# Output of a DFT surrogate for materials that may not exist (not first-principles results)

Compound	Space group	Case	Functional	Remark	Result
interface of Sr$_{0.5}$Pb$_{0.5}$HfO$_3$ with KTaO$_3$, pseudomorphic on LaScO$_3$(001)	-	-	an ML model of a dielectric-dependent hybrid+SOC	this method failed a lab check	electron barrier from the first layer into the second -1.4 eV
P4/nmm ZrSiS(001) on I4/mmm Ca4Bi2O(001)	-	-	ML-r²SCAN+rVV10 with HSE06 band edges	this method failed a lab check	electron barrier 1.4 eV
Hf3Ru4Al	P4/mmm	-	ML-DFT (r2SCAN)	-	shear modulus 109 GPa
ZrO$_2$ with a largely disordered Cd overlayer, with 7 O/nm² at the interface	-	-	ML-DFT (r2SCAN)	a learned potential made the glass; this method failed a lab check	effective work function 5.0 eV
Y5Ge3 on Ga2AsP(110)	-	-	ML-DFT (r2SCAN)	-	interface energy -0.8 J/m²
SnCu$_2$O$_4$	Imma	-	ML-r²SCANh	-	static dielectric constant 10
PuK$_2$O$_2$Cl$_4$	C2/m	-	ML-r²SCAN+U	-	formation energy -2.2 eV/atom
Sr3Ir2Ge4	C2/m	-	ML-DFT (r2SCAN)	-	plasma frequency 3.0 eV
Ga(001)/FeAs$_2$(010) Schottky contact	-	-	ML-r²SCAN+rVV10 with HSE06 band edges	this method failed a lab check	electron barrier 0.4 eV
I4/mmm K2MgH4(001) on P63/mmc MoTe2(0001)	-	-	ML-r²SCAN+rVV10	this method failed a lab check	work of separation 0.2 J/m²
Pt$_2$Pd$_3$Ca$_8$	Cmmm	-	ML-DFT (r2SCAN)	-	predicted band gap 0.0 eV
Ni$_2$Co$_2$Y$_3$B$_3$	C2/m	-	ML-DFT (r2SCAN)	-	plasma frequency 2.5 eV
TbCo6Ga6	Immm	(010) surface	ML-RPBE	-	adsorption energy of OH by RPBE -0.8 eV
non-crystalline Se$_{80}$As$_{12}$Si$_8$	-	-	ML-r²SCAN+D3	a learned potential made the glass	predicted gap without tail states 1.7 eV
Bi$_2$SrS$_4$	I422	-	ML-DFT (r2SCAN)	-	mean electron effective mass 0.3 m_e
TaK$_2$Si$_6$O$_{15}$	P$\bar{1}$	-	ML-DFT (r2SCAN)	-	hole mass 16 m_e
MnIn3Al4	P4/mmm	(104) surface	ML-DFT (r2SCAN)	-	adsorption energy of CO by r2SCAN -0.9 eV
amorphous Ta41N26Mo21Si12 oxide	-	-	ML-r²SCAN+rVV10	a learned potential made the glass	density 5.4 g/cm³
PtSr$_2$Ba$_2$(103) slab	P4/mmm	-	ML-RPBE	-	adsorption energy of CO by RPBE -1.1 eV
Sb(0001) on Ca-ended CaZrO3(010) (orthorhombic perovskite structure)	-	-	ML-r²SCAN+rVV10 with HSE06 band edges	-	electron barrier 3.3 eV
Zr4NbN5	I4/m	neutral N vacancy, N-rich	ML-DFT (r2SCAN)	-	formation energy 2.7 eV
Ta$_2$Se$_3$(10$\bar{1}$) deposited on NdSe(100)	-	-	ML-r²SCAN+rVV10	this method failed a lab check	work of separation 1.0 J/m²
Rh(001) on CaMoO4(112) (scheelite structure)	-	-	ML-r²SCAN+rVV10 with HSE06 band edges	-	electron barrier 1.0 eV
BiAuCu$_4$	F$\bar{4}$3m	-	ML-DFT (r2SCAN)	-	formation energy 0.1 eV/atom
amorphous In53La22Ge21Na4 oxide	-	-	ML-DFT (r2SCAN)	a learned potential made the glass	static dielectric constant 16
ZnSe	P63mc	Zn on Se's site	ML-r²SCAN+rVV10 with HSE06 band edges	further charges may be stable	transition level above valence band (+1/0) 1.5 eV
Al$_2$AcRb$_3$S$_6$	C2/m	-	ML-r²SCAN+rVV10	-	mean electron effective mass 0.5 m_e
a-Ta$_{82}$Mg$_{18}$	-	-	ML-DFT (r2SCAN)	a learned potential made the glass	formation energy 0.3 eV/atom
K$_3$Cr$_4$O$_{16}$P(11$\bar{1}$) slab	Cc	from the bulk band edges	ML-hybrid DFT (HSE06)	-	ionization energy 8.3 eV
GaN with a Ta$_{0.7}$Lu$_{0.3}$O$_{2.2}$ overlayer	-	-	ML-r²SCAN with hybrid band edges	a learned potential made the glass; this method failed a lab check	electron barrier 1.5 eV
Li2VO(P2O7)	P4bm	-	ML-r²SCAN+U and HSE06	-	electronic permittivity 2.6
GaZn$_3$Sc$_6$(001) slab	P2$_1$/m	-	ML-DFT (r2SCAN)	-	work function 3.5 eV